Estimated by a model fitted to DFT

formula & functional & remark & ideal work of separation [J/m²] \\
\hline
Pm-3m PdCu3(100) on Fm-3m TaC(100) & ML-estimated r2SCAN+rVV10 & - & 2.59 \\
TiC (100) deposited on MgH$_2$ (110) & ML-estimated r2SCAN+rVV10 & this method failed a lab check: work of separation & 1.32 \\
NiAl(110) on Zr-ended ZrB2(0001) (aluminium diboride structure) & ML-estimated r2SCAN+rVV10 & this method has passed no lab check, and failed one on pairs that react & 4.08 \\
Pmc21 ScAlN2(010) [wurtzite (10-10)] on Pm-3m Ca3SnO(110) & ML-estimated r2SCAN+rVV10 & - & 1.44 \\
Rh(001) on KMgF3(110) (cubic perovskite structure) & ML-estimated r2SCAN+rVV10 & this method failed a lab check: a work of adhesion's change between two substrates & 0.71 \\
SrZn$_2$P$_2$ (0001) deposited on Li$_2$Te (111) & ML-estimated r2SCAN+rVV10 & - & 0.56 \\
Ru (0001) deposited on YNi$_2$ (110) & ML-estimated r2SCAN+rVV10 & - & 4.23 \\
GeF$_2$ (011) deposited on InSb (110) & ML-estimated r2SCAN+rVV10 & - & 0.25 \\
K(110) on La2O3(0001) (A-type sesquioxide structure) & ML-estimated r2SCAN+rVV10 & this method failed a lab check: a work of adhesion's change between two substrates & 0.38 \\
C2/m Ni3Sn4(100) on P63/mmc LiO(0001) & ML-estimated r2SCAN+rVV10 & this method failed a lab check: work of separation & 2.68 \\
Im-3m Nb(100) on Fddd TiSi2(010) & ML-estimated r2SCAN+rVV10 & - & 4.02 \\
fluorite-structured SrF$_2$ (110) with a Fe (110) overlayer & ML-estimated r2SCAN+rVV10 & this method failed a lab check: a work of adhesion's change between two substrates & 0.63 \\
RuAl (100) deposited on Nb$_4$N$_5$ (001) & ML-estimated r2SCAN+rVV10 & - & 5.51 \\
Fm-3m NbN(100) on Im-3m K(110) & ML-estimated r2SCAN+rVV10 & - & 0.53 \\
α-MoB-structured WB (112) with a CuAu (101) overlayer & ML-estimated r2SCAN+rVV10 & this method has passed no lab check, and failed one on pairs that react & 3 \\
IrGe$_4$ (0001) deposited on hexagonal GaN (0001)A & ML-estimated r2SCAN+rVV10 & this method failed a lab check: work of separation & 3.31 \\